1. HfMgV₂SbN in No. 150: ML-r2SCAN modulus of elasticity in shear 65 GPa
2. (0001)-oriented Ba₃NiPa₂O₉ surface in No. 194: ML-r2SCAN surface energy γ 0.96 J/m²